Machine-learning estimates, not calculations

We ran surrogate r²SCAN+rVV10 on TiN(100) [Fm-3m]/AuSn4(010) [Ccce] and found that its separation work is 0.9 J/m2. We ran surrogate r²SCAN+rVV10 on Ni3Ge(111) [Pm-3m]/Ta2Se(001) [P4/nmm] and found that its separation work is 0.9 J/m2. We ran surrogate r²SCAN+rVV10 on CuAl(10-1) [C2/m]/CrB(111) [Cmcm] and found that its separation work is 3 J/m2. We ran surrogate r²SCAN+rVV10 on CdP2(110) [Pna21]/ZnS(100) [F-43m] and found that its separation work is 1.3 J/m2. When SrSn(010) [Cmcm]/MgWO4(010) [P2/c] is calculated with surrogate r²SCAN+rVV10 (remark: this method failed a lab check: work of separation), the separation work is 1 J/m2. We ran surrogate r²SCAN+rVV10 on CuAlO2(01-12) [R-3m]/GeTe(110) [Fm-3m] and found that its separation work is 0.6 J/m2. When TaSb2(20-1) [C2/m]/TaAs2(20-1) [C2/m] is calculated with surrogate r²SCAN+rVV10, the separation work is 1.2 J/m2. We ran surrogate r²SCAN+rVV10 on Pm-3n W(110) on Pnma TiSi(001) and found that its separation work is 4 J/m2. When Im-3m Nb(110) on Fm-3m K2S(111) is calculated with surrogate r²SCAN+rVV10 (remark: this method failed a lab check: work of separation), the separation work is 0.4 J/m2. When the V(110)/MnP-type NiSi(011) interface is calculated with surrogate r²SCAN+rVV10 (remark: this method has passed no lab check, and failed one on pairs that react), the ideal work of separation (W_sep) is 4.4 J/m2. When Ta2C(0001) [P-3m1]/Ti3Al(0001) [P63/mmc] is calculated with surrogate r²SCAN+rVV10, the separation work is 4.8 J/m2. We ran surrogate r²SCAN+rVV10 on Ni(111) [Fm-3m]/PbF4(001) [I4/mmm] (remark: this method failed a lab check: work of separation) and found that its separation work is 1.7 J/m2. We ran surrogate r²SCAN+rVV10 on TiTe2(0001) [P-3m1]/LaCd(100) [Pm-3m] and found that its separation work is 1.9 J/m2. We ran surrogate r²SCAN+rVV10 on C(111) [Fd-3m]/BaMg2As2(0001) [P-3m1] and found that its separation work is 1.9 J/m2. We ran surrogate r²SCAN+rVV10 on AlP(100) [F-43m]/NaMgF3(101) [Pnma] and found that its separation work is 1.2 J/m2. When Hf3Ge2(110) [P4/mbm]/MoO2(10-1) [P21/c] is calculated with surrogate r²SCAN+rVV10, the separation work is 3.5 J/m2. When Nb3Sn(100) [Pm-3n]/LaBO3(100) [Pnma] is calculated with surrogate r²SCAN+rVV10 (remark: this method failed a lab check: work of separation), the separation work is 1.5 J/m2. When 6H SiC(10-10)/Ba2PbO4(001) [I4/mmm] is calculated with surrogate r²SCAN+rVV10, the separation work is 1.5 J/m2. We ran surrogate r²SCAN+rVV10 on C(110) [Fd-3m]/CeO2(111) [Fm-3m] and found that its separation work is 1.5 J/m2. We ran surrogate r²SCAN+rVV10 on PaAs(100) [Fm-3m]/AuZn(110) [Pm-3m] and found that its separation work is 1.7 J/m2. When HfC(100) [Fm-3m]/Rh2O3(100) [Pbcn] is calculated with surrogate r²SCAN+rVV10 (remark: this method failed a lab check: work of separation), the separation work is 2.5 J/m2. When Nb3B2(100) [P4/mbm]/IrSi(010) [Pnma] is calculated with surrogate r²SCAN+rVV10, the separation work is 4.6 J/m2. When P4/mmm NbIr(100) on P4/mmm NbRu(101) is calculated with surrogate r²SCAN+rVV10, the separation work is 5 J/m2. We ran surrogate r²SCAN+rVV10 on ZrSe2(0001) [P-3m1]/Al4C3(0001) [R-3m] and found that its separation work is 0.4 J/m2.